Surrogate-model predictions

compound  method  work of separation [J/m2]
copper (111) deposited on Zr₂Ni (110)  ML-predicted r2SCAN+rVV10  3.5